(111)-oriented CoCu$_2$Pt$_4$ surface (Cmmm, orthorhombic)
functional: ML-r²SCAN+rVV10
work function: 5.10 eV

(0001)-oriented CaCu$_2$O$_2$ surface (P-3m1, trigonal), from the bulk band edges
functional: ML-r2SCAN
ionization energy: 4.51 eV

(110)-oriented Au$_2$BiDy$_5$ surface (I4/mcm, tetragonal)
functional: ML-r2SCAN
surface energy: 1.03 J/m²

interface between Fe$_3$Ti and a-HfO$_2$
functional: ML-r2SCAN
remark: a learned potential made the glass; this method failed a lab check
effective work function: 3.87 eV

CuIr$_2$Rh (Imm2, orthorhombic)
functional: ML-PBEsol + SOC
phonon-limited resistivity at 300 K: 12.1 μΩ cm

BiCaHfLaO$_6$ (R3, rhombohedral)
functional: ML-r2SCAN
electronic permittivity by r2SCAN: 4.77

RhSb/Ge (110) contact
functional: ML-r²SCAN with HSE06 band edges
remark: this method failed a lab check
electron barrier: 0.64 eV

H$_2$Mn$_4$O$_{18}$Sb$_2$Si$_4$Sn (C2/c, monoclinic)
functional: ML-r²SCAN+U
remark: without LO-TO splitting
highest zone-center phonon: 2605 cm⁻¹

OSc$_2$YZr (P4/mmm, tetragonal)
functional: ML-r2SCAN
plasma frequency: 2.86 eV

junction between β-(Al$_x$Ga$_{1-x}$)$_2$O$_3$ (x = 0.75) and β-(Al$_x$Ga$_{1-x}$)$_2$O$_3$ (x = 0.375), strained to β-AlIn$_{0.25}$Ga$_{0.75}$O$_3$ (001)
functional: an ML model of a dielectric-dependent hybrid + SOC
remark: this method failed a lab check
hole barrier from the first layer into the second: -0.22 eV

Al$_{10}$Ru$_2$Yb (Cmcm, orthorhombic)
functional: ML-r2SCAN
estimated band gap: 0.00 eV

BaS9 (P1)
functional: ML-HSE06+D3
formation energy: -0.41 eV per atom

(01-12)-oriented As$_4$BaCa$_6$O$_{17}$ surface (R-3m, rhombohedral), from the bulk band edges
functional: ML-r2SCAN
ionization energy: 5.22 eV

CaF$_2$ (111) (Fm-3m) deposited on Ge (100) (Fd-3m), lattice match 2
functional: ML-r²SCAN+rVV10 with HSE06 band edges
valence offset (film less substrate): -5.88 eV

AlInTe$_4$Zn (P2/m, monoclinic)
functional: ML-r²SCAN+rVV10
mean lattice thermal conductivity with one isotope of each element at 300 K by the Boltzmann equation in r2SCAN: 3.7 W/(m K)

Ca$_3$CrGa$_{28}$N$_{32}$ (P1, triclinic)
functional: ML-r2SCAN
bulk modulus: 173 GPa